Machine-learning estimates, not calculations

Fm-3m Ca(100) on Fm-3m Al(100)
functional: ML-predicted r²SCAN+rVV10
work of interfacial separation: 1.7 J/m^2